## Sn₂Ru₃Ti₂(0001) surface in R3m, No. 160
ML-DFT (r2SCAN) results
surface energy: 1.77 J/m2

## WNaO₃(321) surface in Im3̄, No. 204
ML-DFT (r2SCAN) results
surface energy: 1.29 J/m2